# Surrogate-model predictions

We ran ML-HSE06 hybrid DFT on Ba<sub>5</sub>Bi<sub>4</sub> [Cmce] and found that its high-frequency dielectric constant ε<sub>∞</sub> is 10.6.